Properties predicted by machine learning for known or invented materials:

compound  space group  theory  distance to the next conduction band [eV]
Sn$_{17}$H$_{40}$N$_8$O$_{10}$  C2, No. 5  ML-r2SCAN+rVV10  0.18